Learned estimates of DFT results for known or invented materials (not calculations)

With ML-r2SCAN, we obtain for Na4Ce3PuS8 in No. 166 a static permittivity of 14.
With ML-r2SCAN+rVV10, we obtain for V_I (q = 0) in CaMgAsI in No. 164 (I-rich) a defect formation energy of 3.7 eV.
Calculations on Sb_Sc in LuSc3O6 in No. 166 (under the most favorable growth conditions for the defect) with ML-r2SCAN with HSE06 band edges (remark: further charges may be stable) yield a formation energy with Fermi level in mid gap of 0.5 eV.
With ML-G0W0 with spin-orbit coupling, we obtain for BaBe3Ir2Se4S3 in No. 5 a predicted band gap of 2.2 eV.